Approximate values from a learned model for known or invented materials (not first-principles results):

Ba0.5Ca0.5Zr0.5Hf0.5O3/SrZrO3 on PbSn0.5Ti0.5O3(001) / an ML model of a dielectric-dependent hybrid+SOC (remark: this method failed a lab check) / ΔEc (second layer relative to the first layer): 0.1 eV
K0.5Na0.5Ta0.5Sb0.5O3/Ba0.5Ca0.5Hf0.5Ti0.5O3 on PbSnO3(001) / an ML model of a dielectric-dependent hybrid+SOC (remark: this method failed a lab check) / ΔEc (second layer relative to the first layer): -0.1 eV
K0.5Ag0.5Nb0.75Sb0.25O3/CaSnO3 on KNbO3(001) / an ML model of a dielectric-dependent hybrid+SOC (remark: this method failed a lab check) / ΔEc (second layer relative to the first layer): 1.0 eV
Ba0.5Pb0.5Sn0.5Ti0.5O3/SrZrO3 on KSbO3(001) / an ML model of a dielectric-dependent hybrid+SOC (remark: this method failed a lab check) / ΔEc (second layer relative to the first layer): 1.0 eV
AgNbO₃/SrSnₓTi₁₋ₓO₃ (x = 0.75) heterojunction, pseudomorphic on GdScO₃(001) / an ML model of a dielectric-dependent hybrid+SOC (remark: this method failed a lab check) / ΔEc (second layer relative to the first layer): 1.8 eV
KₓNa₁₋ₓTaO₃ (x = 0.5)/CaTiO₃ heterojunction, pseudomorphic on La₀.₅Bi₀.₅ScO₃(001) / an ML model of a dielectric-dependent hybrid+SOC (remark: this method failed a lab check) / ΔEc (second layer relative to the first layer): 0.0 eV
PbTiO3/Ba0.5Ca0.5TiO3 on Ba0.5Pb0.5TiO3(001) / an ML model of a dielectric-dependent hybrid+SOC (remark: this method failed a lab check) / ΔEc (second layer relative to the first layer): 0.0 eV
β-Al0.5Ga1.5O3/β-Al0.75In0.5Ga0.75O3 on β-Al1.25Ga0.75O3(010) / an ML model of a dielectric-dependent hybrid+SOC (remark: this method failed a lab check) / ΔEc (second layer relative to the first layer): -0.7 eV
PbTiO₃/BaGeO₃ heterojunction, pseudomorphic on Ba₀.₅Sr₀.₅TiO₃(001) / an ML model of a dielectric-dependent hybrid+SOC (remark: this method failed a lab check) / ΔEc (second layer relative to the first layer): -1.7 eV
SrHfO₃/CaSnO₃ heterojunction, pseudomorphic on KNbO₃(001) / an ML model of a dielectric-dependent hybrid+SOC (remark: this method failed a lab check) / ΔEc (second layer relative to the first layer): -1.8 eV
Sr₀.₅Pb₀.₅Sn₀.₇₅Ti₀.₂₅O₃/PbHfO₃ heterojunction, pseudomorphic on KNbO₃(001) / an ML model of a dielectric-dependent hybrid+SOC (remark: this method failed a lab check) / ΔEc (second layer relative to the first layer): -0.9 eV
BaZrO3/Sr0.5Pb0.5Zr0.25Hf0.75O3 on La0.5Bi0.5InO3(001) / an ML model of a dielectric-dependent hybrid+SOC (remark: this method failed a lab check) / ΔEc (second layer relative to the first layer): 0.1 eV